Calculated results with some random noise added

Calculations on the Ca_Al-Hf_Al pair in α-Al2O3 with approximate HSE06 yield a 0/-1 level, VBM-referenced of 7.37 eV.